Estimated by a model fitted to DFT

Compound & Functional & Remark & Result \\
\hline
trigonal Ta$_2$C(0001) grown on cubic InP(111)B & ML-r2SCAN+rVV10 & this method failed a lab check: work of separation & interface separation energy 3.64 J/m^2 \\
delafossite PtCoO$_2$(11$\bar{2}$0) grown on MAX-phase Ti$_2$GaN(0001) & ML-r2SCAN+rVV10 & - & interface separation energy 4.77 J/m^2 \\
hexagonal Hf(10$\bar{1}$0) grown on tetragonal Ni$_2$B(101) & ML-r2SCAN+rVV10 & - & interface separation energy 5.06 J/m^2 \\
Fm-3m YSe(100) on P-62m TaN(11-20) & ML-r2SCAN+rVV10 & - & interface separation energy 2.43 J/m^2 \\
monoclinic Ga$_2$O$_3$(100) grown on cubic PbS(110) & ML-r2SCAN+rVV10 & - & interface separation energy 0.65 J/m^2 \\
TiAl(101) in contact with LiYF$_4$(101) (scheelite type) & ML-r2SCAN+rVV10 & this method failed a lab check: a work of adhesion's change between two substrates & work of interfacial separation per unit area 0.7 J/m^2 \\
Ba(110) on B-ended W2B(001) (CuAl2 structure) & ML-r2SCAN+rVV10 & this method has passed no lab check, and failed one on pairs that react & work of interfacial separation per unit area 2.16 J/m^2 \\
tetragonal CoSn$_2$(100) grown on fluorite-type DyH$_2$(111) & ML-r2SCAN+rVV10 & - & interface separation energy 1.41 J/m^2 \\
orthorhombic PdGe(011) grown on hexagonal InN(10$\bar{1}$0) & ML-r2SCAN+rVV10 & this method failed a lab check: work of separation & interface separation energy 2.43 J/m^2 \\
fcc Pb(100) grown on tetragonal Bi$_2$OS$_2$(001) & ML-r2SCAN+rVV10 & this method failed a lab check: work of separation & interface separation energy 0.42 J/m^2 \\
Al$_3$Sc(111) in contact with CdF$_2$(110) (fluorite type) & ML-r2SCAN+rVV10 & this method failed a lab check: a work of adhesion's change between two substrates & work of interfacial separation per unit area 1.54 J/m^2 \\
P63/mmc Ti2InN(0001) on Fm-3m Pd(111) & ML-r2SCAN+rVV10 & - & interface separation energy 5.68 J/m^2 \\